tetragonal CaFeIn (space group I4/mmm, #139) / ML-DFT (r2SCAN) / plasma frequency 3.4 eV
tetragonal Mg8V4GaNi3 (space group I4cm, #108) / ML-DFT (r2SCAN) / plasma frequency 2.3 eV